This document contains no calculations or measurements, only machine-learned estimates of what each named method would give. Some random noise has been added.

The ML-DFT-HSE06 number for the binding energy Eb (neutral pair from neutral constituents, energy cost of separating the pair) of the gold-tellurium pair (Au_Ga–Te_As) in cubic GaAs is 1.44 eV.
For B-terminated aluminium diboride-type ZrB2 (0001) coated with Cu (111), with 13.2 atoms of fluorine per square nanometre at the boundary (remark: this method has passed no lab check, and failed one on pairs that react), ML-r2SCAN+rVV10 gives the relaxed film-substrate work of separation as about 0.5 J/m².
Within the ML-DFT-HSE06 approximation, the pair binding energy for neutral defects (energy released on pairing) for interstitial Co next to interstitial Nb in rutile TiO2 (P42/mnm) takes the value -0.6 eV.
The solute segregation energy (energy with the dopant at its preferred interface site less that with it in the semiconductor) that ML-DFT-r2SCAN assigns to one platinum atom in an interstitial position placed at the Tb2O3-on-Si (001) interface (remark: an idealized interface; a learned potential made the glass) is about -1.47 eV.
For a vacancy of Ga next to interstitial Sc in CuAu-I ordered InGaAs2 (P-4m2, an ordered alloy), the ML-DFT-HSE06 binding energy of the complex (neutral defects, energy cost of separating the pair) is about 3.5 eV.
